Surrogate-model predictions

bixbyite In2O3, nearest-neighbor pair of interstitial oxygen and a Na_i interstitial by ML-predicted HSE06 (remark: shallow levels aren't counted) → energy of the +2/+1 transition above the valence band top 0.55 eV